Values estimated by a neural network for known or invented materials:

[ML-r2SCAN+U shifted to the HSE06 gap] K2MgMnO4 (space group P2/m): predicted onset above band gap = 0.314 eV
[ML-r2SCAN+rVV10 shifted to the HSE06 gap] monoclinic CaP4 (space group P21/c, no. 14): predicted onset above band gap = 0.751 eV
[ML-r2SCAN shifted to the HSE06 gap] trigonal LiScSrF6 (space group P312, no. 149): predicted onset above band gap = 0.062 eV
[ML-r2SCAN+rVV10 shifted to the HSE06 gap] monoclinic Tl3La2CeSe6 (space group C2/m, no. 12): predicted onset above band gap = 0.552 eV
[ML-r2SCAN shifted to the HSE06 gap] tetragonal Y2WGeO8 (space group I-4, no. 82): predicted onset above band gap = 0.116 eV
[ML-r2SCAN+rVV10 shifted to the HSE06 gap] monoclinic Cs2PuF4Cl2 (space group C2/m, no. 12): predicted onset above band gap = 0.917 eV
[ML-r2SCAN+U shifted to the HSE06 gap] orthorhombic Sr4NiO5 (space group Immm, no. 71): predicted onset above band gap = 0.319 eV
[ML-r2SCAN+U shifted to the HSE06 gap] CoAl2PbO6 (space group C2/c): predicted onset above band gap = 0.582 eV